compound, space group, system, theory, remark, valence band maximum below the vacuum level [eV]
LiMoF₇(210), P2₁3, -, ML-r2SCAN+U, -, 9.9
Li₆Cd₃Ge₃SeS₁₃(010), Pmn2₁, -, ML-r2SCAN, -, 5.9
SrZn₃Te₄(010), Pmn2₁, -, ML-r2SCAN+rVV10, -, 5.2
SrSnTi₂O₆(201), C2/m, -, ML-r2SCAN, -, 5.4
Li₂AcInSe₄(010), Ama2, -, ML-r2SCAN+rVV10, -, 5.7
NpCu5Ta2Te8, P-4m2, (001) surface, ML-r2SCAN, -, 4.5
BiOBr, P4/nmm, (001) surface, ML-r2SCAN, -, 7.4
Cs₂ThPu₃O₁₂(201), C2/m, -, ML-r2SCAN, -, 4.8
La2O2(CO3), Cmcm, (110) surface, ML-r2SCAN, -, 6.1
HfIn₂O₅(110), Cmcm, -, ML-r2SCAN+rVV10, -, 6.6
Li₆GeBr₈(210), Fm-3m, -, ML-r2SCAN+rVV10, -, 6.0
Na₂CdGe₄(001), Fddd, -, ML-r2SCAN, -, 3.6
LaAgSe₂(11-1), P2₁/c, -, ML-r2SCAN+rVV10, -, 5.2
LiAl₂TaN₄(110), Pmn2₁, -, ML-r2SCAN, -, 5.5
NaSrCaSiO₄F(101), Ima2, -, ML-r2SCAN, -, 4.9
Li₂W₂O₇(110), C2/m, -, ML-r2SCAN, -, 8.2
CrFeMoO₆(3-1-21), P-31c, -, ML-r2SCAN+U, -, 6.4
K₃SI(011), Pnma, -, ML-r2SCAN, -, 3.3
Rb3BaNdB6O13, Pnma, (010) surface, ML-r2SCAN, 4f levels left out, 5.0
Y₂Mn₂O₇(311), Fd-3m, -, ML-r2SCAN+U, -, 5.2
K6NdRhSe12, Cmce, (010) surface, ML-r2SCAN, 4f levels left out, 3.5
YBiO₃(10-10), P6₃/m, -, ML-r2SCAN, -, 5.2
Na₂Ba₂S₃(20-1), C2/m, -, ML-r2SCAN, -, 3.9
C₁₁H₁₆N₂O₃(101), P-1, -, ML-r2SCAN+rVV10, -, 5.5